Compound  Symmetry  Case  Method  Remark  Result
cadmium indium telluride  R-3m  (0001) slab  ML-r²SCAN+rVV10  -  ionization potential 4.9 eV
bilayer Mg3Si4O10(OH)2  -  -  ML-r²SCAN+rVV10  this method failed a lab check  interlayer separation energy 0.25 J/m²
Sr2FeO3Br (2L)  -  -  ML-r²SCAN+rVV10  this method failed a lab check  interlayer separation energy 0.32 J/m²
CrI3 (2L)  -  -  ML-r²SCAN+rVV10  this method failed a lab check  interlayer separation energy 0.21 J/m²
amorphous SiO2–HfO2 dielectric stack incorporating a layer of Te–V–O with cation fractions of 50% Te and 50% V  -  -  ML-DFT (r2SCAN)  a learned potential made the glass; this method failed a lab check; the HfO2 is largely crystalline  threshold voltage shift -0.66 V
amorphous Si63Ge15Zr13Al9 oxide  -  -  ML-r²SCAN with HSE06's shift  a learned potential made the glass; this method failed a lab check  predicted E_Tauc 6.0 eV
GaMo3B  P6_3/mmc  -  ML-DFT (r2SCAN)  -  ω_p 4.1 eV
thallium magnesium trichloride  Pnma  -  ML-r²SCAN+rVV10  -  E_form -1.8 eV atom⁻¹
barium sulphate  Pnma  interstitial O  ML-r²SCAN with HSE06 band edges  further charges may be stable  acceptor level (−/0) above E_v 3.3 eV
GaMgBaNaO4  P4/nbm  -  ML-r²SCAN+rVV10  -  K_0 93 GPa
TiRh9Zn2  P4/mmm  -  ML-DFT (r2SCAN)  -  predicted band gap 0.0 eV
RhGaSr3O6  R-3c  O vacancy (V_O) diffusion, ion charge: -2, path: the easiest  ML-r²SCAN on a learned potential's paths  -  diffusion barrier 0.9 eV